Estimated by a model fitted to DFT

Fe3Al2Si4 (010) (Cmcm)/InTe (110) (Fm-3m) stack
functional: ML-predicted r2SCAN+rVV10
work of separation: 1.61 J m-2